A fitted model's guesses for known or invented materials (not first-principles results)

Tl2Os2O7 [Fd-3m], neutral oxygen vacancy (VO), O-rich / ML-r2SCAN / formation energy: 1.3 eV
Ti2CO [I41/amd], neutral oxygen vacancy (VO), O-rich / ML-r2SCAN / formation energy: 5.2 eV
Ba3Sr2CaO6 [C2/m], neutral oxygen vacancy (VO), O-rich / ML-r2SCAN / formation energy: 6.3 eV
Ta16Ti2Si2SO [R-3m], neutral oxygen vacancy (VO), O-rich / ML-r2SCAN / formation energy: 5.2 eV
CaSnN2 [Pna21], neutral calcium vacancy (VCa), Ca-rich / ML-r2SCAN / formation energy: 6.8 eV
Nb2PdIn [Fm-3m], neutral In vacancy, In-rich / ML-r2SCAN / formation energy: 2.6 eV
Ba2CrS4 [P21/m], neutral S vacancy, S-rich / ML-r²SCAN+rVV10 / formation energy: 2.3 eV
Ti8N [P42/mnm], neutral titanium vacancy (VTi), Ti-rich / ML-r2SCAN / formation energy: 2.7 eV